formula & symmetry & case & theory & result \\
\hline
InZr$_2$N MAX phase & - & (0001)-oriented surface & ML-DFT-r2SCAN & H adsorption energy (r2SCAN) -1.56 eV \\
GaPdNi & C2/m, #12 & (40-1)-oriented surface & ML-RPBE & ΔE_H (RPBE) -0.34 eV \\
Pt$_3$Pm & P6$_3$/mmc, #194 & (10-10)-oriented surface & ML-RPBE & DFT-RPBE OH adsorption energy -0.43 eV \\
AlIrY & P-62m, #189 & (11-21)-oriented surface & ML-DFT-r2SCAN & F adsorption energy (r2SCAN) -2.52 eV \\
Sn$_2$ZnBeAs$_4$ & Pc, #7 & (011)-oriented surface & ML-DFT-r2SCAN & N adsorption energy (r2SCAN) 0.72 eV \\
PtZn$_{15}$Te$_{15}$ & Pmn2$_1$, #31 & (120)-oriented surface & an ML model of the study of adsorption in HSE06+D4 (starting from r²SCAN's structures) & energy of adsorption of oxygen from D4-corrected HSE06 1.38 eV \\
Li2LaYTe4 & P2/m & (111) surface & an ML model of the study of adsorption in HSE06 (starting from r²SCAN+rVV10's structures) & DFT-HSE06 adsorption energy of atomic sulfur -0.10 eV \\
V6CrPd & R-3m & (10-14) surface & ML-RPBE & ΔE_H (RPBE) -0.81 eV \\
TaAl$_7$Si$_4$Ir$_4$Pt$_{28}$ & C2/m, #12 & (20-1)-oriented surface & ML-RPBE & ΔE_C (RPBE) 2.66 eV \\
Zr10Sc8Zn2PtAu6 & Pmmm & (010) surface & ML-DFT-r2SCAN & O adsorption energy (r2SCAN) -3.54 eV \\
MgCa$_6$Ba$_2$ & C2/m, #12 & (20-1)-oriented surface & ML-RPBE & ΔE_O (RPBE) -2.71 eV \\
BaSrSnSbP$_4$Pd$_8$ & P4/mmm, #123 & (110)-oriented surface & ML-BEEF-vdW, on RPBE's structures & O adsorption energy (BEEF-vdW) -0.37 eV \\